Approximate values from a learned model for known or invented materials (not first-principles results):

Calculations on amorphous Sc0.8Si0.2O1.6 on 4H-SiC with ML-r2SCAN with hybrid band edges (remark: a learned potential made the glass; this method failed a lab check) yield a CBO (Sc0.8Si0.2O1.6 relative to 4H-SiC) of 1.13 eV.